crystal; symmetry; functional; DOS(E_F) [per eV per atom]
Hf3ScTa4NbMo3; Cm; ML-r2SCAN+rVV10; 1.10